Machine-learning estimates, not calculations

ML-predicted DFT-HSE06 run on monoclinic HfO2, C_O–K_i pair finished: binding energy E_b (neutral pair from neutral constituents, > 0 is attractive) = 3.31 eV
ML-estimated DFT-HSE06 run on h-BN (P6_3/mmc, #194), W_B–Li_i pair (remark: shallow levels aren't counted) finished: double donor level (2+/+) above E_v = 2.31 eV
surrogate DFT-HSE06 run on HfZrO4 (Pc), Lu on Hf's site next to a vacancy of Zr, an ordered alloy finished: binding energy E_b (Lu_Hf⁻ + V_Zr⁴⁻ ⇌ (Lu_Hf–V_Zr)⁵⁻, > 0 is attractive) = -0.44 eV
ML-estimated DFT-HSE06 run on β-Ga2O3, La_Ga–N_O pair finished: binding energy E_b (La_Ga⁰ + N_O²⁺ ⇌ (La_Ga–N_O)²⁺, > 0 is attractive) = -0.07 eV
estimated DFT-HSE06 run on sinoite (Si2N2O), Y_Si–Zn_Si pair (remark: shallow levels aren't counted) finished: donor level (+/0) above E_v = 0.58 eV
estimated DFT-HSE06 run on α-Al2O3 (R-3c, #167), Cl_O–Fe_Al pair finished: binding energy E_b (Cl_O⁻ + Fe_Al²⁻ ⇌ (Cl_O–Fe_Al)³⁻, > 0 is attractive) = 1.24 eV
ML-predicted DFT-HSE06 run on monoclinic ZrO2 (P2_1/c, #14), Ba_Zr–La_Zr pair finished: binding energy E_b (neutral pair from neutral constituents, > 0 is attractive) = 0.63 eV
estimated DFT-HSE06 run on 4H-SiC, Li_Si–S_C pair finished: binding energy E_b (p-type limit, E_F = E_v, > 0 is attractive) = 1.63 eV
ML-DFT-HSE06 run on InGaZnO4 (indium gallium zinc oxide) (P2/m, #10), Zn_O–V_Zn pair, an ordered alloy (remark: shallow levels aren't counted) finished: donor level (+/0) above E_v = 2.06 eV
ML-estimated DFT-HSE06 run on hexagonal La2O3 (P-3m1, #164), Ga_La–V_La pair finished: binding energy E_b (Ga_La⁰ + V_La⁻ ⇌ (Ga_La–V_La)⁻, > 0 is attractive) = 0.46 eV
ML-predicted DFT-HSE06 run on rutile TiO2, Si_Ti–O_i pair finished: binding energy E_b (Fermi level at the host's own trapped hole's level, > 0 is attractive) = 0.28 eV
surrogate DFT-HSE06 run on diamond cubic Si (Fd-3m), Pt on Si's site next to interstitial Si finished: binding energy E_b (neutral pair from neutral constituents, > 0 is attractive) = 2.51 eV